Estimates for ideal, clean interfaces

Q: What does ML-predicted r2SCAN+rVV10 give for a film of CsCl-type NdHg (100) on tetragonal CrO2 (110)?
A: The work of separation (WoS) is 3.92 J m⁻².

Task: estimate the ML-predicted r2SCAN+rVV10 result for P63/mcm Hf5Ge3(10-10) on Pnma Pd3B(001).
Answer: work of separation (WoS) 4.33 J m⁻²